{"formula": "orthorhombic Ti3CuTc2H11NO7", "sg": "P212121", "xc": "ML-r2SCAN+rVV10", "estimated VBM–CBM gap [eV]": 0.63}
{"formula": "Ge2Sb2Te5 (0001) covered by MgI2 (0001)", "xc": "ML-r2SCAN+rVV10 with HSE06 band edges", "valence band offset E_v(MgI2) − E_v(Ge2Sb2Te5) [eV]": -2.18}
{"formula": "amorphous InSiWOx (In:Si:W = 91:6:3)", "xc": "ML-r2SCAN+rVV10", "remark": "a learned potential made the glass", "energy of formation ΔE_f [eV atom⁻¹]": -1.89}
{"formula": "amorphous Ga–Sn–Te–S (14 at.% Ga, 13 at.% Sn, 32 at.% Te and 41 at.% S)", "xc": "ML-r2SCAN+rVV10", "remark": "a learned potential made the glass", "density ρ [g/cm3]": 4.61}
{"formula": "cubic YIr2", "sg": "Fd-3m", "case": "iridium–yttrium anti-site defect pair, charge: 0", "xc": "ML-r2SCAN", "E_f (close antisite pair) [eV]": 4.44}
{"formula": "monoclinic BeAt2O6", "sg": "P21", "xc": "ML-HSE06", "estimated VBM–CBM gap [eV]": 4.09}
{"formula": "orthorhombic NaClO4", "sg": "Pnma", "case": "at a temperature of 300 K", "xc": "ML-r2SCAN", "isotope-pure lattice thermal conductivity (LTC) [W/mK]": 1.07}
{"formula": "Cs2PbZnO4", "sg": "Pc", "xc": "ML-r2SCAN, quasi-harmonic to first order", "r2SCAN-calculated average linear thermal expansivity at room temperature [ppm/°C]": 14.7}
{"formula": "trigonal Zn10O7N2", "sg": "P3m1", "xc": "ML-r2SCAN", "electronic part of the relative permittivity at the r²SCAN level": 5.18}
{"formula": "triclinic Bi3Cu4SbW8O32", "sg": "P-1", "case": "(-211) facet", "xc": "ML-r2SCAN", "ionization energy [eV]": 5.41}
{"formula": "triclinic BaSrP8Rh12O40", "sg": "P-1", "xc": "ML-HSE06", "electronic part of the relative permittivity (ε_el)": 4.52}
{"formula": "tetragonal Sr3Ga14Ca2", "sg": "I4/mmm", "case": "(301) facet", "xc": "ML-r2SCAN", "vacuum work function [eV]": 3.67}
{"formula": "triclinic C5H12Br3Cu2N", "sg": "P-1", "case": "neutral Br vacancy (V_{Br}), Br-rich", "xc": "ML-r2SCAN", "ΔE_f [eV]": 2.82}
{"formula": "amorphous La-Mg-O-N (cation ratio La:Mg = 63:37, N/(N+O) = 0.16)", "xc": "ML-r2SCAN", "remark": "a learned potential made the glass", "static relative permittivity": 23.6}
{"formula": "rhombohedral Rh3In3Ga", "sg": "R-3m", "case": "(0001) facet", "xc": "ML-r2SCAN", "vacuum work function [eV]": 4.37}
{"formula": "Hf5Te4 (100)/SrY2O4 (001) interface", "xc": "ML-r2SCAN+rVV10 with HSE06 band edges", "remark": "this method failed a lab check", "n-SBH [eV]": 0.98}
{"formula": "monoclinic RbAsO2", "sg": "C2/c", "case": "(20-1) facet, from the bulk band edges", "xc": "ML-r2SCAN", "ionization energy [eV]": 4.74}
{"formula": "Zr3RuS6", "sg": "R-3", "xc": "ML-r2SCAN", "remark": "without LO-TO splitting", "ω_max(Γ) [1/cm]": 368}
{"formula": "amorphous SiO2/HfO2 with a mixed-oxide dipole layer (50% Ge, 50% Sc, 3.6×10¹⁴ cations/cm²)", "xc": "ML-r2SCAN", "remark": "a learned potential made the glass; this method failed a lab check; the HfO2 is largely crystalline", "shift in threshold voltage [V]": -0.090}
{"formula": "Mg3Zn3Zr", "sg": "P6/mmm", "xc": "ML-r2SCAN", "ω_p [eV]": 3.95}
{"formula": "Si4Ge4PtPb2", "sg": "I4/mmm", "xc": "ML-r2SCAN", "formation energy per atom [eV atom⁻¹]": 0.02}
{"formula": "trigonal RbNiAsF6", "sg": "P3", "xc": "ML-r2SCAN+U", "conduction-band effective mass [m_e]": 20.0}
{"formula": "BaTiO3/Sr0.5Ca0.5ZrO3 on SrZr0.25Ti0.75O3(001)", "xc": "an ML model of a dielectric-dependent hybrid with spin–orbit coupling", "remark": "this method failed a lab check", "valence band offset E_v(BaTiO3) − E_v(Sr0.5Ca0.5ZrO3) [eV]": 0.85}
{"formula": "tetragonal La2FeGaSn", "sg": "P4/mmm", "xc": "ML-r2SCAN", "estimated VBM–CBM gap [eV]": 0.00}